Estimates, from a fitted model

# ML-estimated band gap [eV]; ML-estimated formation energy [eV per atom]; ML-estimated modulus of rigidity [GPa]
Sr6Ru2ON6 = 0.57, -1.0, 38.2
Na4GeSe4 = 2.47, -1.1, 10.0
Au6SeO12 = 1.89, -0.25, 28.7
Ga2Se0.86Te2.14 = 1.25, -0.60, 18.9
ZnZrN2 [Pna21] = 2.77, -1.2, 78
BiCoV0.95Pt0.05O5 = 1.78, -1.8, 33.3
Sr2Ga2O5 = 4.68, -2.7, 50
Al0.79O0.21N = 4.92, -1.5, 118
Na2In2HfSe6 [Cc] = 2.20, -1.1, 11.2
SrBa0.05Mg0.95SnSe4 = 2.01, -1.3, 17.2
LiIn0.9Al0.1S2 = 3.53, -1.1, 18.0
As1.9Mg3P0.1 = 1.84, -0.76, 27.0
BaLi2Ta2O7 = 3.82, -3.0, 75
CsTb9Cd4S18 = 2.38, -1.9, 24.8
In4Sc3S10 = 1.99, -1.4, 25.2
Nb2GeO6 = 2.24, -2.5, 63
Rb4NiTeO6 = 2.82, -1.6, 19.5
Li0.19Tl0.81PbI3 = 2.21, -0.69, 7.3
InSbS3 = 1.68, -0.50, 18.4
Y0.81Bi0.19O1.4H0.2 = 3.05, -3.1, 50
Mg2DyN2Cl = 3.24, -1.6, 61
BiSBr0.1I0.9 = 1.58, -0.41, 12.3
Gd0.99Sc1.01Se3 = 1.24, -2.0, 33.0
P0.1V1.9Te2O9 [Fdd2] = 2.13, -1.8, 31.8